Estimates from a network trained on simulations for known or invented materials.

Sc$_{3}$FeO$_{6}$ (R-3), O vacancy by ML-DD-RSH-CAM (remark: further charges may be stable) => (+/0) donor level above the valence band 4.1 eV
YCo$_{12}$Ti$_{6}$ (R-3m) by ML-r²SCAN (remark: without LO-TO splitting) => highest phonon wavenumber at q = 0 (without LO–TO splitting) 362 cm-1
ZrNb2W (P4/mmm), (001) surface by ML-r²SCAN => surface formation energy 1.8 J/m²
amorphous Cu53Ba33Ti14 oxide by ML-r2SCAN+rVV10 (remark: a learned potential made the glass) => Young's modulus 53 GPa
amorphous La0.9Sr0.1O1.45 on monolayer WSe2 by ML-r2SCAN with hybrid band edges (remark: a learned potential made the glass; this method failed a lab check) => conduction band offset (La$_{0.9}$Sr$_{0.1}$O$_{1.45}$ relative to WSe$_{2}$) 3.1 eV
AgGaTe2 (I-42d), N on Te's site, in the growth that favours it most by ML-r2SCAN+rVV10 with HSE06 band edges (remark: further charges may be stable) => formation energy ΔE$_{f}$ with the Fermi level at the center of the bandgap 2.3 eV
Cr$_{2}$Pt$_{2}$O$_{7}$ (Fd-3m), temperature: 300 by ML-r²SCAN => isotopically pure average lattice thermal conductivity at room temperature (r2SCAN, BTE) 21 W/(m·K)
YAl$_{5}$O$_{9}$ (P2$_{1}$/c) by ML-r²SCAN => shear modulus G 104 GPa
amorphous Si82H18 at 1.919 g/cm³ by ML-r2SCAN+rVV10 (remark: a learned potential made the glass) => Young's modulus 74 GPa
SnAc$_{4}$O$_{7}$ (Pmn2$_{1}$), (110) surface plane by ML-r²SCAN => surface formation energy 0.6 J/m²
Pb$_{4}$Hf$_{2}$Ta$_{2}$O$_{13}$ (C222$_{1}$), (100) surface plane by ML-r²SCAN => ionisation energy 5.6 eV
Cs$_{2}$KNa$_{3}$Se$_{3}$ (P4/nmm) by ML-r²SCAN => shear modulus G 11 GPa
Li$_{2}$Mg$_{2}$Si$_{4}$O$_{11}$ (P-1), Li antisite on the Mg site by ML-DD-RSH-CAM (remark: further charges may be stable) => (+/0) donor level above the valence band 1.5 eV
Y$_{6}$CoSn$_{2}$ (Imm2) by ML-r²SCAN => estimated E$_{gap}$ 0.0 eV
Hf$_{4}$RhSiN$_{2}$ (P-6m2) by ML-r²SCAN => estimated E$_{gap}$ 0.0 eV
Zr$_{0.52}$Ge$_{0.14}$Te$_{0.34}$ glass by ML-r2SCAN+rVV10 (remark: a learned potential made the glass) => formation energy -0.7 eV/atom
Sn$_{0.62}$Te$_{0.1}$Se$_{0.28}$ glass by ML-r2SCAN with HSE06's shift (remark: a learned potential made the glass; this method failed a lab check) => estimated E$_{Tauc}$ 0.3 eV
LiMg$_{2}$In$_{3}$Te$_{7}$ (C222$_{1}$), Zr-for-In substitution by ML-HSE06 (remark: further charges may be stable) => (+/0) donor level above the valence band 1.3 eV
junction between In$_{0.1875}$Al$_{0.125}$Ga$_{0.6875}$As and In$_{0.1875}$Al$_{0.8125}$As, coherently strained to (001)-oriented Ge by ML-HSE06 + SOC (remark: this method failed a lab check) => valence-band offset (In$_{0.1875}$Al$_{0.125}$Ga$_{0.6875}$As minus In$_{0.1875}$Al$_{0.8125}$As) 0.4 eV
Y$_{3}$Mg$_{42}$GaRh$_{2}$ (P4/mmm) by ML-r²SCAN => estimated E$_{gap}$ 0.0 eV
C$_{10}$H$_{12}$O$_{14}$Y$_{2}$ (P-1) by ML-r2SCAN+rVV10 => hole effective mass 8 m0
CaZn$_{2}$P$_{2}$ (0001) [P-3m1]/CuAlS$_{2}$ (101) [I-42d] junction by ML-r2SCAN+rVV10 with HSE06 band edges => valence-band offset (CaZn$_{2}$P$_{2}$ minus CuAlS$_{2}$) 0.9 eV
Dy$_{2}$NiSb$_{4}$ (P-4m2), (101) surface plane by ML-r²SCAN => work function φ 4.5 eV
ZnP$_{2}$ (C2/c), Zn diffusion via vacancies, ion charge: 2, path: the easiest by ML-r2SCAN on a learned potential's paths => diffusion energy barrier 1.5 eV